Estimates for ideal, clean interfaces

Task: estimate the surrogate r2SCAN+rVV10 result for R-3m RbHoO<sub>2</sub> (10-14) with an I4/mmm Pt<sub>2</sub>Si (101) overlayer (remark: this method failed a lab check: work of separation).
Answer: work of separation 1 J/m²

Task: estimate the surrogate r2SCAN+rVV10 result for P6<sub>3</sub>mc InN (11-20) with a C2/m AlNbO<sub>4</sub> (001) overlayer.
Answer: work of separation 1 J/m²

Task: estimate the surrogate r2SCAN+rVV10 result for Fmmm Cs<sub>2</sub>P<sub>3</sub> (100) with a P6<sub>3</sub>/mcm Ti<sub>5</sub>Si<sub>3</sub> (10-10) overlayer (remark: this method failed a lab check: work of separation).
Answer: work of separation 1.2 J/m²

Q: What does surrogate r2SCAN+rVV10 give for Nb₃B₄(001) (Immm)/potassium tetrachloroplatinate (001) (P4/mmm) (remark: this method failed a lab check: work of separation)?
A: The work of separation is 1.6 J/m².

Q: What does surrogate r2SCAN+rVV10 give for P21/c MoO2(10-1) on Fm-3m Ir(111)?
A: The work of separation is 2.4 J/m².

Task: estimate the surrogate r2SCAN+rVV10 result for F-43m HoNiSb (110) with a F-43m YPtSb (100) overlayer.
Answer: work of separation 1.8 J/m²

Task: estimate the surrogate r2SCAN+rVV10 result for P-42<sub>1</sub>m BaTe<sub>3</sub> (001) with a Fm-3m Ir<sub>2</sub>P (100) overlayer (remark: this method failed a lab check: work of separation).
Answer: work of separation 2.7 J/m²

Q: What does surrogate r2SCAN+rVV10 give for I4/mmm NbGa<sub>3</sub> (001) with a Fm-3m Co (111) overlayer?
A: The work of separation is 3.7 J/m².